According to ML-DFT (r2SCAN), C7H5LaO7S [P-1] has a predicted E_g of 3.39 eV.

According to ML-DFT (r2SCAN), Y5ScIn6 [Immm] has a predicted E_g of 0.00 eV.